Predictions of a model fitted to DFT for real and hypothetical materials (not simulated directly)

NpNaH₂Cl₈ in #2 by ML-r2SCAN+rVV10 → density of states effective mass for electrons 12.1 m_e